Estimates, from a fitted model

# ML-estimated lattice constant a of BaGe2N2O2 (R3c, #161): 10.24 angstroms
The ML-estimated lattice constant a of KCoF4 (I41/a, #88) is 5.701 Å.
In what follows, the ML-estimated lattice constant a of CaIn2S2 (I4/mmm) is taken as 4.399 ångströms.
<!-- FeGa2.7Al0.3 (space group P42/mnm, #136) ML-estimated lattice parameter a: 6.013 Angstrom -->